Estimates for ideal, clean interfaces

Q: What does ML-predicted r2SCAN+rVV10 give for cubic Fe (111)/orthorhombic Ag$_{3}$Sn (100)?
A: The work of separation is 2.6 J/m².

Task: estimate the ML-predicted r2SCAN+rVV10 result for cubic ZrB$_{12}$ (100)/tetragonal SrWO$_{4}$ (001) (remark: this method failed a lab check: work of separation).
Answer: work of separation 1.2 J/m²

Task: estimate the ML-predicted r2SCAN+rVV10 result for Fm-3m Co2MnSi(111) on C2/m Zn2V2O7(110) (remark: this method failed a lab check: work of separation).
Answer: work of separation 2 J/m²

Q: What does ML-predicted r2SCAN+rVV10 give for Fm-3m LiF(100) on I4/mmm Bi2O2Se(103)?
A: The work of separation is 0.4 J/m².

Q: What does ML-predicted r2SCAN+rVV10 give for tetragonal NbPd$_{3}$ (001)/cubic ThP (100)?
A: The work of separation is 2.7 J/m².

Q: What does ML-predicted r2SCAN+rVV10 give for cubic TmIn$_{3}$ (110)/orthorhombic Sb$_{2}$Se$_{3}$ (100) (remark: this method failed a lab check: work of separation)?
A: The work of separation is 1.3 J/m².

Task: estimate the ML-predicted r2SCAN+rVV10 result for cubic TaN (100)/orthorhombic YAlO$_{3}$ (001) (remark: this method failed a lab check: work of separation).
Answer: work of separation 1.5 J/m²

Task: estimate the ML-predicted r2SCAN+rVV10 result for monoclinic NbTe$_{2}$ (20-1)/tetragonal CoPt (001).
Answer: work of separation 1.7 J/m²

Task: estimate the ML-predicted r2SCAN+rVV10 result for Fm-3m BaTe(100) on P63mc CuI(11-20).
Answer: work of separation 0.6 J/m²

Task: estimate the ML-predicted r2SCAN+rVV10 result for Fm-3m Co(111) on I4/mmm Bi2O2Se(112) (remark: this method failed a lab check: work of separation).
Answer: work of separation 1.5 J/m²

Q: What does ML-predicted r2SCAN+rVV10 give for P63/mmc Mg(10-11) on P4/mmm TiAlN2(001) [rock salt (100)]?
A: The work of separation is 1.6 J/m².

Q: What does ML-predicted r2SCAN+rVV10 give for cubic Co$_{2}$FeAl (110)/cubic ScNi$_{2}$ (110)?
A: The work of separation is 3.9 J/m².